Li2Mg2W2O9 [P3c1], (01-13) surface, from the bulk band edges
functional: ML-r2SCAN
ionization potential: 7.81 eV

AgZnTaS4(110) surface [I-4], from the bulk band edges
functional: ML-r²SCAN+rVV10
ionization potential: 6.67 eV

PtSnO4(103) surface [P-421m], from the bulk band edges
functional: ML-HSE06
ionization potential: 7.99 eV

GaNbO4 (gallium niobate) [P2/c], (001) facet, from the bulk band edges
functional: ML-r2SCAN
ionization potential: 7.85 eV

Na5NiO2S [P4/mmm], (102) surface, from the bulk band edges
functional: ML-HSE06
ionization potential: 3.41 eV

Ca3Ga3TaSi2O14 (CTGS) [P321], (10-10) facet, from the bulk band edges
functional: ML-HSE06
ionization potential: 8.88 eV

Ba7NbSi2N9(010) surface [P21/m], from the bulk band edges
functional: ML-HSE06
ionization potential: 2.04 eV

Ca4VGeO8(100) surface [P21/m], from the bulk band edges
functional: ML-r2SCAN
ionization potential: 3.14 eV

FrSnI3(001) surface [P4/mbm], from the bulk band edges
functional: ML-HSE06
ionization potential: 4.38 eV

AcBeH5(01-12) surface [R-3c], from the bulk band edges
functional: ML-r2SCAN
ionization potential: 5.00 eV

Sr4Ni2Te2Mo2P3O24(001) surface [P-1], from the bulk band edges
functional: ML-r²SCAN+U
ionization potential: 6.26 eV

Mg3MnO2(FeO3)2(100) surface [C2/m], from the bulk band edges
functional: ML-r²SCAN+U
ionization potential: 6.44 eV

SnCaO4(010) surface [Cmmm], from the bulk band edges
functional: ML-r²SCAN+U
ionization potential: 6.55 eV

SrSeCl(001) surface [C2/m], from the bulk band edges
functional: ML-HSE06
ionization potential: 6.26 eV

GdAuO3 [Pnma], (121) surface, from the bulk band edges
functional: ML-HSE06
ionization potential: 7.21 eV

Ce2Te3 (cerium(III) telluride) [R-3c], (0001) facet, from the bulk band edges
functional: ML-HSE06
ionization potential: 6.01 eV